Surrogate-model predictions

At the estimated HSE06 level, a Co atom occupying a Ge site next to a Li_i interstitial in germanium shows a binding energy evaluated at mid-gap of 0.5 eV. At the ML-HSE06 level, the Ca_Si-H_i pair in alpha-quartz SiO2 (P3221) shows a pair binding energy (Ca_Si(-1) + H_i(+1) → Ca_Si–H_i(0)) of 2.79 eV. According to ML-estimated HSE06, a complex of Li on the Ga site and Y replacing a Ga atom in β-Ga2O3 (C2/m) has a binding energy in the neutral charge state of 0.57 eV. According to surrogate HSE06, Ge replacing a Ga atom next to an extra, interstitial Ga atom in alpha-GaN has a binding energy (positive if they attract) (Ge_Ga(+1) + Ga_i(+1) + 2 e⁻ → Ge_Ga–Ga_i(0)) of 0.37 eV. According to surrogate HSE06, substitutional P on the Si site directly beside a single C interstitial in diamond cubic Si has a binding energy for P_Si(+1) + C_i(-1) → P_Si–C_i(0) of 0.86 eV. At the ML-HSE06 level, a nearest-neighbor pair of an extra, interstitial F atom and a Be_i interstitial in 4H-SiC shows a charge-conserving binding energy for Be_i(0) + F_i(-1) → Be_i–F_i(-1) of 0.61 eV. According to ML-HSE06, the 1NN complex of Sc at a site normally held by Hf with one Lu atom in place of a host Hf atom in ferroelectric orthorhombic HfO2 has an energy released by the reaction Lu_Hf(0) + Sc_Hf(0) → Lu_Hf–Sc_Hf(0) of 0.83 eV. At the surrogate HSE06 level, Te replacing an As atom next to a C atom at an interstitial site in zinc-blende GaAs shows an energy gain upon Te_As(+1) + C_i(0) → Te_As–C_i(+1) of 0.24 eV. According to surrogate HSE06, a nearest-neighbor pair of a Sr_Al substitution and a Cd_Al substitution in α-Al2O3 has a binding energy evaluated at mid-gap of -0.4 eV. According to estimated HSE06, interstitial Be in the first coordination shell of F substituting for O in quartz-type GeO2 has a complex binding energy with E_F at the conduction band's bottom of 0.98 eV. At the ML-estimated HSE06 level, the P_O-Zn_Mg complex in rock-salt MgO shows a binding energy of the pair in charge state 0 of 0.86 eV. According to estimated HSE06, the Nb_Cu-Zr_Cu pair in Cu2O (Pn-3m) has a binding energy (positive if they attract) (Nb_Cu(0) + Zr_Cu(+1) → Nb_Cu–Zr_Cu(+1)) of 0.58 eV. At the ML-HSE06 level, Ca on Si's site next to Cd on Si's site in Si2N2O (Cmc21) shows a reaction energy gain for Ca_Si(-2) + Cd_Si(-2) → Ca_Si–Cd_Si(-4) of -1.93 eV. At the ML-predicted HSE06 level, La on Hf's site next to interstitial Li in HfZrO4 (Pc) (an ordered alloy) shows an energy released by the reaction La_Hf(-1) + Li_i(-1) → La_Hf–Li_i(-2) of 0.28 eV. According to estimated HSE06, one Cl atom in an interstitial position and one F atom in an interstitial position on neighbouring sites in BN (F-43m) has a stabilization energy of the pair in Cl_i(+1) + F_i(-1) → Cl_i–F_i(0) of 2.06 eV. According to surrogate HSE06, a complex of an Al_Zr substitution and an extra, interstitial Ni atom in monoclinic ZrO2 (P21/c) has a pair binding energy at total charge +3 of 1.23 eV. According to estimated HSE06, a nearest-neighbor pair of substitutional yttrium on the tungsten sublattice and a Ti_W substitution in 2H-WS2 (P63/mmc) has an association energy for Ti_W(-1) + Y_W(-1) → Ti_W–Y_W(-2) of -0.09 eV. According to estimated HSE06, one Ga atom in place of a host La atom and a single Ti atom replacing La side by side in rhombohedral LaAlO3 (R-3c) has an energy gain upon Ga_La(-2) + Ti_La(0) → Ga_La–Ti_La(-2) of 0.44 eV. According to ML-HSE06, a nearest-neighbor pair of Zn at an In site and Be replacing an In atom in bixbyite In2O3 (Ia-3) has a binding energy (positive if they attract) (Be_In(+1) + Zn_In(-1) → Be_In–Zn_In(0)) of 1.05 eV. At the ML-estimated HSE06 level, a vacancy on the Ca sublattice directly beside Sn on the Ca sublattice in CaF2 (Fm-3m) shows a binding energy (positive if they attract) (Sn_Ca(+2) + v_Ca(0) → Sn_Ca–v_Ca(+2)) of 0.5 eV. At the estimated HSE06 level, a H_i interstitial next to a Mn interstitial in bulk 2H-MoS2 shows a binding energy for E_F pinned at the conduction band's bottom of 1.38 eV. According to ML-estimated HSE06, a complex of magnesium substituting for hafnium and substitutional titanium on the silicon sublattice in HfSiO4 (I41/amd) has a binding energy (positive if they attract) (between neutral defects) of 0.51 eV. At the ML-HSE06 level, substitutional Nb on the Zn sublattice paired with a Sr_Zn substitution in zinc-blende ZnTe shows a binding energy (positive if they attract) (Nb_Zn(+1) + Sr_Zn(0) → Nb_Zn–Sr_Zn(+1)) of 0.11 eV. At the surrogate HSE06 level, a complex of Te substituting for O and a N atom at an interstitial site in wurtzite ZnO shows a binding energy (positive if they attract) (Te_O(0) + N_i(-1) → Te_O–N_i(-1)) of -0.02 eV. At the ML-predicted HSE06 level, substitutional Sc on the Ga site immediately neighbouring one Ga atom in place of a host In atom in InGaZnO4 (P2/m) (an ordered alloy) shows an association energy for Ga_In(+1) + Sc_Ga(0) → Ga_In–Sc_Ga(+1) of 0.08 eV. At the ML-predicted HSE06 level, one C atom in an interstitial position adjacent to a single Hf atom replacing Ti in rutile TiO2 (P42/mnm) shows a binding energy (Fermi level at mid-gap) of 0.12 eV. According to surrogate HSE06, Hf in place of one Al atom paired with a Mn atom occupying an Al site in wurtzite AlN (P63mc) has a pair binding energy (Hf_Al(0) + Mn_Al(-1) → Hf_Al–Mn_Al(-1)) of 0.55 eV.